# ML estimates for real and hypothetical materials (not first-principles results)

Crystal & Space group & Theory & Predicted gap at face [eV] \\
\hline
(001)-oriented Bi$_{5}$Cd$_{10}$K$_{2}$Na$_{3}$O$_{20}$ surface & P2$_{1}$/m, no. 11 & ML-r2SCAN & 1.88 \\
(001)-oriented H$_{6}$KMgN$_{3}$ surface & P2$_{1}$/c, no. 14 & ML-r2SCAN & 2.77 \\